LuB2 on 6H-SiC(000-1) / ML-r2SCAN with HSE06 band edges (remark: this method failed a lab check) / electron barrier 0.88 eV
SrZn3 (211) in Pm-3m, cubic / ML-r2SCAN / work function 2.85 eV
Au3Sb deposited on a-SiO2 / ML-r2SCAN (remark: a learned potential made the glass; this method failed a lab check) / effective work function 4.50 eV
PdClF3 in P-6m2, hexagonal / ML-PBE0 / electronic permittivity 3.95
largely disordered Ru3Sr on amorphous HfO2 with 7 O/nm² between them / ML-r2SCAN (remark: a learned potential made the glass; this method failed a lab check) / effective work function 3.89 eV
RhO2 on AlN(0001) / ML-r2SCAN with HSE06 band edges (remark: this method failed a lab check) / electron barrier 3.75 eV
MgCd3S4 in P-43m, cubic, S_Cd / ML-HSE06 (remark: further charges may be stable) / transition level above valence band (0/-1) 1.93 eV
Ac2SeS2 in C2/c, monoclinic / ML-r2SCAN+rVV10 / energy of formation -2.49 eV/atom